# Output of a DFT surrogate for real and hypothetical materials

When sulfur substituting for oxygen (S(O)) in TeO2 (tellurium dioxide) [No. 19] is calculated with ML-r2SCAN with HSE06 band edges (remark: further charges may be stable), the (0/+1) level's depth below the conduction band minimum is 3.08 eV.
We ran ML-r2SCAN+rVV10 on HfOCl2 [Immm] and found that its energy separation between the two highest valence bands is 0.207 eV.